Predictions of a model fitted to DFT for possibly hypothetical materials (not simulated directly).

Calculations on the point defect v_Ti^× in cubic TiO2 [Fm-3m] (Ti-rich conditions) with ML-DFT (r2SCAN) yield a defect formation energy of 12.86 eV.